Rough figures, taken from calculations and perturbed at random

garnet Y3Al5O12, Mo interstitial [+3], unpaired electrons: 3
functional: approximate r2SCAN
hopping barrier for long-range diffusion (in all three dimensions): 1.21 eV